{"compound": "cubic Cs2BiTaO6", "space_group": "Fm-3m, cubic", "method": "ML-G0W0 with spin-orbit coupling", "estimated VBM–CBM gap [eV]": 1.85}
{"compound": "glassy Sc0.62Y0.35Hf0.03O1.515", "method": "ML-DFT (r2SCAN)", "remark": "a learned potential made the glass", "total dielectric constant (electronic + ionic)": 19.9}
{"compound": "Mo in Al at 400 K", "method": "ML-DFT (r2SCAN)", "ΔG_seg at grain boundaries [eV]": -0.36}
{"compound": "glassy As8S29Se63", "method": "ML-DFT (r2SCAN)", "remark": "a learned potential made the glass", "total dielectric constant (electronic + ionic)": 7.19}
{"compound": "trigonal RbPbBiCl6", "space_group": "P-31c, trigonal", "method": "ML-r²SCAN+rVV10", "electron effective mass m* [m_0]": 1.38}
{"compound": "tetragonal Y4Al7B6", "space_group": "P-4, tetragonal", "method": "ML-DFT (r2SCAN)", "plasma frequency ωp [eV]": 2.93}
{"compound": "amorphous SiO2/HfO2 stack with an oxide layer whose cations are 75% gadolinium and 25% calcium", "method": "ML-DFT (r2SCAN)", "remark": "a learned potential made the glass; this method failed a lab check; the HfO2 is largely crystalline", "shift in threshold voltage [V]": -0.592}
{"compound": "glassy Hf0.48Ba0.27Nb0.25O1.855", "method": "ML-r²SCAN with HSE06's shift", "remark": "a learned potential made the glass; this method failed a lab check", "estimated band gap energy by the Tauc method [eV]": 4.74}
{"compound": "orthorhombic KHI2", "space_group": "Pmn2_1, orthorhombic", "method": "ML-r²SCANh", "total (electronic + ionic) dielectric constant": 6.6}
{"compound": "orthorhombic ZrSi2S6", "space_group": "Fdd2, orthorhombic", "method": "ML-r²SCAN and r²SCAN+rVV10", "total (electronic + ionic) dielectric constant": 8.7}
{"compound": "glassy Zr0.43La0.31Hf0.2Si0.06O1.845", "method": "ML-DFT (r2SCAN)", "remark": "a learned potential made the glass", "total dielectric constant (electronic + ionic)": 22.1}
{"compound": "crystalline TaVN2 on amorphous HfO2 with 7 O/nm² between them", "method": "ML-DFT (r2SCAN)", "remark": "a learned potential made the glass; this method failed a lab check", "effective work function [eV]": 5.21}